Estimates, from a fitted model

For each compound: ML-estimated average atomic volume [Å³]; ML-estimated melting temperature T_m [K]
Cs2ReBr6 34, 908
Pt$_2$Ni$_3$ (space group R32) 12.7, 1677
Ag$_4$TeN$_2$O$_2$ 16.8, 745
NdPSe$_3$S 26, 1159
H$_4$V$_6$SeBr$_3$F 14.1, 1194
Cr$_3$Mn$_3$Ca$_4$CO$_{15}$ 11.3, 1852
Sn$_3$Rb$_4$F$_{14}$ 17.4, 909
MnCo<sub>2</sub>C<sub>8</sub>O<sub>8</sub> 16.4, 898
Rb$_2$Te$_2$MoO$_{10}$ 15.6, 1165
H$_8$AuS$_2$BrN$_4$F$_2$ 12.3, 376
Al$_6$BeBa$_6$S$_3$O$_{22}$ 15.5, 1666
Tb5Hg2F9 17.0, 1432
TlC3I3O 29, 591
Co$_2$O$_7$ 13.2, 455
V2Ge4S13 23, 1007
LuP4Co4 12.8, 1696
LiOCu$_2$P$_2$ 13.5, 1118
C$_4$GeS$_3$F$_2$ (space group P2$_1$/c) 18.4, 509
Nd$_7$V$_{0.97}$P$_{0.03}$Se$_8$O$_4$ 22, 1733
AgIn$_3$Cs$_2$S$_6$ 29, 1112
BeN$_2$H$_6$F$_2$ (space group Imma) 8.8, 502
AgYGe (space group P-62m) 20, 1735
Tl$_3$Sm$_6$I$_{19}$ 42, 904
Tl$_2$Se$_4$GeCd 27, 931